{"formula": "PaNiTlS3", "sg": "Cmcm", "xc": "ML-r²SCAN", "incompressibility [GPa]": 40.8}
{"formula": "LaF3", "sg": "P-3m1", "xc": "ML-r²SCAN", "ion-clamped dielectric constant": 2.76}
{"formula": "Cd3AuK", "sg": "I4mm", "xc": "ML-r²SCAN", "elastic shear modulus [GPa]": 9.9}
{"formula": "Zn2As2O7", "sg": "C2/m", "case": "Zn-site Li (LiZn)", "xc": "ML-HSE", "remark": "further charges may be stable", "(0/−1) acceptor level above the valence band [eV]": 0.60}
{"formula": "CdLa2O4", "sg": "Cmce", "xc": "ML-r2SCAN+U", "effective mass of electrons [m₀]": 0.53}
{"formula": "Nd3SbWO10", "sg": "P222", "xc": "ML-r²SCAN", "ion-clamped dielectric constant (r²SCAN)": 4.20}
{"formula": "MnH2P2O7", "sg": "C2/c", "xc": "ML-r2SCAN+U", "incompressibility [GPa]": 61}
{"formula": "AuAgRb4As2", "sg": "C2/m", "xc": "ML-HSE", "estimated band gap [eV]": 1.67}
{"formula": "Sn2Ir2B", "sg": "Cmcm", "xc": "ML-r²SCAN", "plasma frequency [eV]": 3.80}
{"formula": "PbSnO3/LaScO3, (001) orientation, at the in-plane lattice constant of Ba0.5Sr0.5TiO3", "xc": "an ML model of a dielectric-dependent hybrid+SOC", "remark": "this method failed a lab check", "conduction band offset E_c(second layer) − E_c(first layer) [eV]": 2.60}
{"formula": "Y2Pt4In3", "sg": "Cmce", "case": "(010) surface", "xc": "an ML model of the study of adsorption in HSE06 (starting from r2SCAN's structures)", "E_ads(O) from HSE06 [eV]": -0.49}
{"formula": "PrHg(100)/SiSe2(110) Schottky contact", "xc": "ML-r2SCAN+rVV10 with HSE06 band edges", "remark": "this method failed a lab check; 4f levels left out", "n-type Schottky barrier height [eV]": 0.67}